| Crystal | Theory | Remark | Density [g/cm³] |
|---|---|---|---|
| melt-quenched amorphous Si₀.₈₆La₀.₁₄O₀.₄₇₇N₀.₉₆₉ | ML-r2SCAN+rVV10 | a learned potential made the glass | 3.5 |